The ML-estimated lattice constant a of La3Si4B10Ni29 (P4/nmm, tetragonal) takes the value 10.96 angstroms.